Q: What does ML-r²SCAN give for RuTiSc4 (P4/mmm, #123)?
A: The L* is 73.3.

Task: estimate the ML-r²SCAN result for RhCo2Ga (Fm-3m).
Answer: L* 83.2

Task: estimate the ML-r²SCAN result for filled beta-Mn-type Pd2Mo3N.
Answer: L* 84.3

Task: estimate the ML-r²SCAN result for Ga4Cu4Ba3 (I-43m, #217).
Answer: L* 78.7

Task: estimate the ML-r²SCAN result for Sr2AuSn3 (Cm).
Answer: L* 79.2

Task: estimate the ML-r²SCAN result for Sc3ZrTe4 (Cmmm).
Answer: L* 56.1

Q: What does ML-r²SCAN give for In2ScMg3La4Ca8 (C2/m, #12)?
A: The L* is 81.4.

Task: estimate the ML-r²SCAN result for NiRhCuCo (F-43m).
Answer: L* 85.0

Q: What does ML-r2SCAN+rVV10 give for La4MgTe3 (Cmmm)?
A: The L* is 60.9.

Q: What does ML-r²SCAN give for Al2IrZnSr2 (Ibam, #72)?
A: The L* is 77.6.

Q: What does ML-r2SCAN+rVV10 give for Ta2TiIn2Te6 (P4/mmm, #123)?
A: The L* is 69.2.

Q: What does ML-r²SCAN give for Pt5CaB2 (Immm, #71)?
A: The L* is 80.0.

Task: estimate the ML-r²SCAN result for ThMg2ScGa8 (R3m).
Answer: L* 85.4

Q: What does ML-r²SCAN give for Cu2SrP2 (I4/mmm, #139)?
A: The L* is 72.1.

Q: What does ML-r²SCAN give for Ga2InCa4 (R-3m, #166)?
A: The L* is 81.0.

Task: estimate the ML-r²SCAN result for Ca3Pd2Zn2Ge4 (P-3m1).
Answer: L* 73.6

Task: estimate the ML-r²SCAN result for InTaCaAs5 (I4/mmm, #139).
Answer: L* 74.7

Task: estimate the ML-r²SCAN result for La3NbSn2N2 (P3m1).
Answer: L* 76.1

Q: What does ML-r²SCAN give for Au5InSr9Ba7 (P63/mmc, #194)?
A: The L* is 81.4.

Q: What does ML-r²SCAN give for RuPd2Ni8Mg4 (Cmmm, #65)?
A: The L* is 83.7.

Task: estimate the ML-r²SCAN result for IrErGe (I41md, #109).
Answer: L* 74.4

Q: What does ML-r²SCAN give for Pd4MgCa2Sb3 (P-4m2, #115)?
A: The L* is 74.9.

Task: estimate the ML-r²SCAN result for GaAg2Sr (R-3m, #166).
Answer: L* 86.2

Task: estimate the ML-r²SCAN result for Na3Mo2Pt4Rh9 (Cmcm).
Answer: L* 85.7

Task: estimate the ML-r²SCAN result for Ga2Co2MgLu (P-3m1, #164).
Answer: L* 79.3

Task: estimate the ML-r²SCAN result for Pb3Mg3Lu2 (P-6m2, #187).
Answer: L* 81.4

Task: estimate the ML-r²SCAN result for NiMo14Zn (P4/mmm).
Answer: L* 82.8

Task: estimate the ML-r²SCAN result for Ba2Ag3P4Sn (P-4m2).
Answer: L* 68.2

Q: What does ML-r²SCAN give for Ir3Pd4Nb2 (C2/m, #12)?
A: The L* is 82.3.

Task: estimate the ML-r²SCAN result for SnRh8Zr3 (R3m, #160).
Answer: L* 83.4

Task: estimate the ML-r²SCAN result for SmRhTl (P-62m).
Answer: L* 77.4

Q: What does ML-r²SCAN give for ZnRuMg2Ba (I-4m2, #119)?
A: The L* is 77.3.